These calculated values have been blurred a little, so none is exact

formula	case	theory	remark	result
4H-silicon carbide	Sc–Si defect pair (ScSi–SiC)	approximate HSE06	Sc_Si–Si_C(+4) may not be converged	binding energy (positive if they attract) (Sc_Si(0) + Si_C(+1) + 3 h⁺ → Sc_Si–Si_C(+4)) 3.62 eV
baddeleyite-type hafnia	Sc–vacancy defect pair (ScHf–VO)	approximate HSE06	-	binding energy (positive if they attract) (Sc_Hf(-1) + v_O(-1) → Sc_Hf–v_O(-2)) -0.52 eV